Calculated results with some random noise added

{"compound": "alpha-quartz silicon(IV) oxide", "space_group": "P3221", "system": "oxygen–silicon divacancy", "method": "approximate HSE", "binding energy (positive if they attract) (v_O(0) + v_Si(-1) → v_O–v_Si(-1)) [eV]": 4.91}
{"compound": "wurtzite gallium mononitride", "space_group": "P63mc", "system": "germanium-on-gallium substitution next to an indium-on-gallium substitution", "method": "approximate HSE", "binding energy (positive if they attract) (Fermi level at the conduction band's bottom) [eV]": 0.19}
{"compound": "m-hafnium(IV) oxide", "system": "lanthanum-on-hafnium substitution next to a tantalum-on-hafnium substitution", "method": "approximate HSE", "binding energy (positive if they attract) (between neutral defects) [eV]": 4.09}
{"compound": "4H-carborundum", "system": "phosphorus-on-carbon substitution next to silicon on the carbon site", "method": "approximate HSE", "binding energy (positive if they attract) (Fermi level at the valence band's top) [eV]": -0.48}
{"compound": "LaAlO3", "space_group": "R-3c", "system": "Ga migration by the interstitial mechanism, rhombohedral, charge +3", "method": "approximate HSE", "migration barrier (along [1 2 -1]) [eV]": 0.02}
{"compound": "α-aluminum(III) oxide", "space_group": "R-3c", "system": "magnesium-on-aluminum substitution next to a magnesium-on-aluminum substitution", "method": "approximate HSE", "binding energy (positive if they attract) (Mg_Al(-1) + Mg_Al(-1) → Mg_Al–Mg_Al(-2)) [eV]": -0.29}
{"compound": "InGaZnO4", "space_group": "P2/m", "system": "Sn on In's site next to a vacancy of Ga, an ordered alloy", "method": "approximate HSE", "transition level above valence band (-1/-2) [eV]": 1.51}
{"compound": "TiN", "space_group": "Fm-3m", "system": "In migration by the vacancy mechanism, rock-salt, on Ti's site, paired with a vacancy of Ti", "method": "approximate r²SCAN", "migration barrier (in all three dimensions) [eV]": 3.64}